ML-HSE06 + SOC predicts that In0.25Ga0.75As0.4375P0.5625/GaAs on In0.375Al0.625As(001) (remark: this method failed a lab check) has a VBO (In0.25Ga0.75As0.4375P0.5625 − GaAs) of -0.20 eV. ML-r²SCAN gives Mg2ZnS3 [Cc] a high-frequency dielectric constant ε_∞ of 4.26. ML-r²SCAN predicts that MgCd7Hg4S12 [P1] has a hole effective mass m_h* of 1.13 m0. ML-r2SCAN+rVV10 with HSE06 band edges predicts that Im-3m K(100) on P-1 HfZrO4(101) [baddeleyite (-101)] (remark: this method failed a lab check) has an n-type Schottky barrier of 0.52 eV.